Estimated by a model fitted to DFT

Crystal & Space group & System & Functional & Remark & Result \\
\hline
alpha-Al₂O₃ & R3̄c & iron-vacancy pair (Fe_Al–V_O) & estimated HSE06 & shallow levels aren't counted & (2−/−) charge transition level above the VBM 7.07 eV \\
α-quartz SiO2 & P3221 & Ba on Si's site next to N on O's site & surrogate HSE06 & shallow levels aren't counted & (+/2+) charge transition level above the VBM 1.76 eV \\
monoclinic ZrO2 & P21/c & I on O's site next to Lu on Zr's site & surrogate HSE06 & shallow levels aren't counted & (0/2+) charge transition level above the VBM 1 eV \\
beta-Ga2O3 & C2/m & Sb on Ga's site next to interstitial Na & ML-predicted HSE06 & shallow levels aren't counted & (+/3+) charge transition level above the VBM 2.95 eV \\
4H-CSi & P6₃mc & gallium-magnesium pair (Ga_C–Mg_Si) & ML-HSE06 & shallow levels aren't counted & (−/0) charge transition level above the VBM 1.38 eV \\
wurtzite OZn & P6₃mc & calcium-iron pair (Ca_Zn–Feᵢ) & ML-predicted HSE06 & shallow levels aren't counted & (2+/3+) charge transition level above the VBM 0.29 eV \\
m-HfO₂ & - & strontium-sodium pair (Sr_Hf–Naᵢ) & surrogate HSE06 & shallow levels aren't counted & (−/+) charge transition level above the VBM 1.05 eV \\
rock salt MgO & - & fluorine-hydrogen pair (Fᵢ–Hᵢ) & surrogate HSE06 & shallow levels aren't counted & (2−/0) charge transition level above the VBM 5.57 eV \\
diamond cubic Si & Fd-3m & interstitial Cl next to interstitial vanadium (V, which isn't a vacancy) & estimated HSE06 & shallow levels aren't counted & (+/2+) charge transition level above the VBM 0.43 eV \\
cubic In₂O₃ & - & barium-hafnium pair (Ba_In–Hf_In) & estimated HSE06 & shallow levels aren't counted & (0/+) charge transition level above the VBM 0.51 eV \\
beta-Si3N4 & P63/m & interstitial Si next to interstitial vanadium (V, which isn't a vacancy) & surrogate HSE06 & shallow levels aren't counted & (3−/2−) charge transition level above the VBM 5.73 eV \\
zircon-type O₄SiZr & - & manganese-niobium pair (Mn_Zr–Nb_Si) & estimated HSE06 & shallow levels aren't counted & (2−/−) charge transition level above the VBM 5.23 eV \\
zinc blende AsGa & F4̄3m & iodine-carbon pair (I_As–Cᵢ) & ML-predicted HSE06 & shallow levels aren't counted & (+/2+) charge transition level above the VBM 0.43 eV \\
sphalerite (SZn) & - & bromine-strontium pair (Br_S–Sr_Zn) & ML-predicted HSE06 & shallow levels aren't counted & (−/+) charge transition level above the VBM 3.05 eV \\
fluorite CaF₂ & - & zinc-zirconium pair (Zn_Ca–Zr_Ca) & ML-predicted HSE06 & shallow levels aren't counted & (2+/3+) charge transition level above the VBM 0.51 eV \\
anatase O₂Ti & - & calcium-cobalt pair (Ca_Ti–Coᵢ) & ML-estimated HSE06 & shallow levels aren't counted & (0/+) charge transition level above the VBM 1.65 eV \\